Output of a DFT surrogate for real and hypothetical materials (not simulated directly):

Fdd2 Ag2O3(010) on P-3m1 Ge2Sb2Te5(0001) was studied in ML-r²SCAN+rVV10 with HSE06 band edges, where its valence offset (film less substrate) equals -1.5 eV. Within ML-r²SCAN+rVV10, K6V4Cd2O15 [P1] is found to have a bulk modulus of 41 GPa. Within ML-r²SCAN with HSE06 band edges, the LaB6/InGaAs2(001) interface (remark: this method failed a lab check) is found to have an electron barrier of -0.2 eV. Within ML-r²SCAN with HSE06 band edges, V2Ga5 on AlN(000-1) (remark: this method failed a lab check) is found to have an electron barrier of 2.2 eV. Within ML-r2SCAN, Cu3CoAl2O6 [C2/m] is found to have a bulk modulus of 193 GPa. Zn23Si3Ge2N22 [C2/c] was studied in ML-r2SCAN, where its formation energy equals -0.3 eV per atom. Within ML-r²SCAN+rVV10, amorphous Zr52Si42La6 oxide (remark: a learned potential made the glass) is found to have a formation energy of -3.4 eV/atom. Within ML-r2SCAN, the (101) surface of BaAg2SiSeS3 [P1] (from the bulk band edges) is found to have an ionization energy of 3.8 eV. Within ML-r2SCAN, a (201)-oriented surface of V2Ru3Sr [P4/mmm] is found to have an adsorption energy of H by r2SCAN of -1.0 eV. YNb4Al16ZnFe4 [P4/mmm] was studied in ML-r2SCAN, where its formation energy equals -0.3 eV per atom. Within ML-DD-RSH-CAM, an O self-interstitial (O_i) in Fe2Ge2O7 [P1] (remark: further charges may be stable) is found to have a transition level above valence band (+1/0) of 2.4 eV. a-S32Se30As17Ga14Ge7 was studied in ML-r²SCAN+D3 (remark: a learned potential made the glass), where its formation energy equals -0.3 eV/atom. the TiRu/Ga2AsP(001) interface was studied in ML-r2SCAN, where its interface energy equals 1.1 J/m². Within ML-r²SCAN+U, a (001)-oriented surface of NiMnSi2O6 [P2_1] is found to have a surface energy of 1.1 J/m². LuYMgS4 [Imma] was studied in ML-r²SCAN and PBEsol+U, where its static dielectric constant equals 12. an YInO3(10-10)/Ba5Sb4(100) stack, lattice match 2 was studied in ML-r²SCAN+rVV10 with HSE06 band edges, where its valence offset (film less substrate) equals -3.1 eV. Within ML-r2SCAN, C14H10N2NiO4S4 [P-1] is found to have a mean lattice thermal conductivity with one isotope of each element at 300 K by the Boltzmann equation in r2SCAN of 1.7 W/(m K). Within ML-r²SCAN+rVV10, Cd(0001) on SrF2(110) (fluorite structure) (remark: this method failed a lab check) is found to have a work of separation of 0.4 J/m². KMgH3(110) on a BP(110) substrate was studied in ML-r²SCAN+rVV10 (remark: this method failed a lab check), where its work of separation equals 1.6 J/m². Sr2NiPdF8 [Fddd] was studied in ML-r2SCAN, where its electronic permittivity equals 2.5. Within ML-r2SCAN, a neutral vacancy on the O sublattice (V_O) in Be3Sn2GeO9 [C2/m] (O-rich) is found to have a formation energy of 4.7 eV. Rb2PtNpO6 [I4/mmm] was studied in ML-r2SCAN, where its shear modulus equals 53 GPa. NaAc2US6 [P21/c] was studied in ML-r²SCAN+rVV10, where its electron effective mass equals 10 electron masses. Au(111) on a Bi4O7(010) substrate was studied in ML-r²SCAN+rVV10 (remark: this method failed a lab check), where its work of separation equals 0.5 J/m². Within ML-RPBE, the (001) surface of Ta2SeS2 [P21/m] is found to have an adsorption energy of O by RPBE of -0.3 eV. A (10-10)-oriented surface of Ti3C2Bi [P6_3/mmc] was studied in ML-r²SCAN+rVV10, where its surface energy equals 1.6 J/m². A Cu dopant on a Be site (Cu_Be) in MgBe3S4 [P-43m] (in the growth regime where the defect forms most readily) was studied in ML-r²SCAN with HSE06 band edges (remark: further charges may be stable), where its formation energy with Fermi level in mid gap equals 0.1 eV. Within ML-r2SCAN, MnRhIrAl [F-43m] is found to have an estimated band gap of 0.0 eV. A (110)-oriented surface of CsMnS3 [P-1] was studied in ML-r²SCAN+rVV10, where its work function equals 4.2 eV. Within ML-r²SCAN, quasi-harmonic to first order, Mg3Co2Sn4Mo3 [Amm2] is found to have a mean linear thermal expansion at 300 K by r2SCAN of 12 10⁻⁶/K. Within ML-HSE06, BIn4P5 [Cm] is found to have a formation energy of -0.2 eV per atom. MgZn3S4 [P-4m2] was studied in ML-DD-r²SCANH with spin-orbit coupling, where its estimated band gap equals 4.3 eV.